Neural-network predictions for known or invented materials:

With ML-HSEsol, we obtain for Ca2Cu10Si3Hg3Te16 in Cmcm a high-frequency relative permittivity of 10.0.
Calculations on LaIrSbO6 in P312 with ML-HSE yield a high-frequency relative permittivity of 4.44.
With ML-r2SCANh, we obtain for In2GaN3 in Pna2_1 a high-frequency relative permittivity of 6.59.
With ML-r2SCANh, we obtain for PbWO3(SeO3) in P-1 a high-frequency relative permittivity of 4.34.
Calculations on AlB7As8 in I-4c2 with ML-r²SCAN yield an ε_elec from r2SCAN of 9.6.
With ML-r2SCAN+U and HSE06, we obtain for UTa3O10 in Fddd a high-frequency relative permittivity of 4.70.
Calculations on Sr4AlSi8SbO23 in P-1 with ML-HSE yield a high-frequency relative permittivity of 2.73.
Calculations on ZnBeSiO4 in R3c with ML-r2SCAN0 yield a high-frequency relative permittivity of 2.61.
With ML-HSE06, on the structure from r2SCAN, we obtain for LiBiP2O7 in C2 an optical dielectric constant ε∞ calculated with HSE06 of 3.10.
With ML-r²SCAN, we obtain for Pb2RuO4 in P4_2/mbc a high-frequency relative permittivity of 6.98.
Calculations on Li2SeO4·H2O in P21 with ML-r²SCAN yield a high-frequency relative permittivity of 2.34.
With ML-r²SCAN, we obtain for MgNd2O4 in Imma an ε_elec from r2SCAN of 3.99.
Calculations on Mg5SnGeWN8 in P-1 with ML-r²SCAN yield an ε_elec from r2SCAN of 5.33.
Calculations on TiInGa2Sb3O14 in P312 with ML-r²SCAN yield an ε_elec from r2SCAN of 4.44.
Calculations on Ca8Zn7BeO16 in Cm with ML-HSE yield a high-frequency relative permittivity of 3.56.
Calculations on Ca2FeN2 in I-4 with ML-r²SCAN yield an ε_elec from r2SCAN of 7.73.